Neural-network predictions (not first-principles results).

Q: What does ML-r2SCAN with HSE06's shift give for melt-quenched amorphous Y₀.₄₄Ga₀.₂₃Hf₀.₁₈Ta₀.₁₅Ox (remark: a learned potential made the glass; this method failed a lab check)?
A: The predicted Tauc gap is 5.11 eV.